Estimated by a model fitted to DFT

cubic MgSe₂(110) on top of cubic Si(110); ML-estimated r²SCAN+rVV10; work of separation per unit area 1.8 J/m²